Learned estimates of DFT results for materials that may not exist (not calculations).

We ran ML-HSE06 on AuAlF8 (P2_1) and found that its estimated band gap is 3.57 eV.
We ran an ML model of a dielectric-dependent hybrid + spin-orbit coupling on the KNbO3–PbTi0.25Ge0.75O3 heterointerface, pseudomorphic on YLuO3(001) (remark: this method failed a lab check) and found that its electron barrier from the first layer into the second is 0.35 eV.
We ran ML-r2SCAN on amorphous Fe0.73Al0.04B0.23 (remark: a learned potential made the glass; the modulus is about 15% above a fully relaxed glass's) and found that its Young's modulus is 181 GPa.
When Sr3La2Ti3ZnO14 (P-1) is calculated with ML-r2SCAN+U, the formation energy is -3.18 eV/atom.
When 2L-TaOsS4 is calculated with ML-r2SCAN+rVV10 (remark: this method failed a lab check), the work of separation is 0.362 J/m².
We ran an ML model of the study of a defect (r2SCAN+rVV10, against HSE06's band edges) on interstitial Zn in Cu3Hg2Be2Ga3Te10 (C2) (remark: further charges may be stable) and found that its defect's formation energy in mid-gap, under the growth that favours it is 2.46 eV.
We ran ML-r2SCAN on TaRh3 deposited on Ge (111) and found that its interface energy is 0.47 J/m².
When 44.4Y2O3·49.6SiO2·6Al2O3 glass is calculated with ML-r2SCAN (remark: a learned potential made the glass), the formation energy is -3.47 eV/atom.
When Er3NiSi3 (C2/m) is calculated with ML-r2SCAN, the formation energy is -0.90 eV/atom.
When the InGaAs (62.5% In)–InAsP (18.75% P) heterointerface, pseudomorphic on In0.125Al0.875Sb(001) is calculated with ML-HSE06 + spin-orbit coupling (remark: this method failed a lab check), the electron barrier from the first layer into the second is 0.09 eV.
We ran ML-r2SCAN on amorphous Al0.49Hf0.2La0.16Nb0.15O1.75 (remark: a learned potential made the glass) and found that its static dielectric constant is 15.8.
We ran ML-r2SCAN on Ba2YVO6 (C2/m) and found that its formation energy is -3.22 eV/atom.
When C-site O in C9H8N2S (P4_3) is calculated with ML-HSE06 (remark: further charges may be stable), the transition level above valence band (0/-1) is 3.36 eV.
We ran ML-r2SCAN+rVV10 on R-3m SrCN2(01-12) on Pm-3m CaTe(110) (remark: this method failed a lab check) and found that its work of separation is 0.69 J/m².
We ran ML-r2SCAN on Mg in Pt at 450 K and found that its free energy of segregation to grain boundaries is 0.00 eV.
When amorphous scandium lanthanum hafnium oxynitride (La/(Sc+La+Hf) = 0.36, Hf/(Sc+La+Hf) = 0.23, N/(N+O) = 0.11) is calculated with ML-r2SCAN+rVV10 (remark: a learned potential made the glass), the Young's modulus is 111 GPa.
We ran ML-HSE06 on Ba5FePb3 (P6_3/mcm) and found that its estimated band gap is 0.00 eV.
When Rb-site Ba in RbLaZnSe3 (Cmcm) is calculated with ML-HSE06 (remark: further charges may be stable), the transition level above valence band (+1/0) is 2.88 eV.
We ran ML-r2SCAN on Dy2GeSe (Amm2) and found that its bulk modulus is 82 GPa.
We ran ML-r2SCAN on the interface between crystalline Mo3AgN4 and HfO2, with 4.5 O/nm² at the interface (remark: a learned potential made the glass; this method failed a lab check) and found that its effective work function is 5.10 eV.
When an amorphous SiO2/HfO2 stack with an oxide layer whose cations are 75% radium and 25% lanthanum is calculated with ML-r2SCAN (remark: a learned potential made the glass; this method failed a lab check; the HfO2 is largely crystalline), the threshold shift is -1.025 V.
When Y2RhAu (210) (P4/mmm) is calculated with ML-r2SCAN, the adsorption energy of S by r2SCAN is -3.11 eV.
We ran ML-r2SCAN on Zr3Nb2Sn2Si (P6_3/mmc) and found that its formation energy is -0.61 eV/atom.
When BaZn3Sb2O9 (P-1) is calculated with ML-r2SCAN, the hole mass is 4.8 m_e.